Approximate values from a learned model for possibly hypothetical materials (not calculations).

ML-HSE run on GaMoRuO6 (P42nm) finished: high-frequency dielectric constant = 7.37
ML-r²SCAN run on Ba3Cl2Lu2O5 (I4/mmm) finished: high-frequency dielectric constant = 3.68
ML-r²SCAN run on C11H21N2O5P (P21) finished: electronic dielectric permittivity ε_el (r2SCAN meta-GGA) = 2.44
ML-r²SCAN run on Fe24O41Sb2 (P222) finished: high-frequency dielectric constant = 5.83
ML-r²SCAN run on Ag6P7Th3 (Cmc21) finished: electronic dielectric permittivity ε_el (r2SCAN meta-GGA) = 17.2
ML-r²SCAN run on AlCuGa2Ge3N8Zn (Pc) finished: electronic dielectric permittivity ε_el (r2SCAN meta-GGA) = 5.82
ML-r2SCANh run on BeMgO24Sn2Ti9 (P-1) finished: high-frequency dielectric constant = 5.13
ML-r²SCAN run on CCa4Ge3O12 (P321) finished: high-frequency dielectric constant = 3.13
ML-HSE run on Ba2LaNbO6 (C2/m) finished: high-frequency dielectric constant = 4.22
ML-HSE run on F6K2NaNi (I4/mmm) finished: high-frequency dielectric constant = 2.22
ML-r²SCAN run on Cr2Li2Se5Sr (P-1) finished: high-frequency dielectric constant = 8.2
ML-r²SCAN run on Li2ZnFe2(CH2)5 (C222) finished: electronic dielectric permittivity ε_el (r2SCAN meta-GGA) = 4.11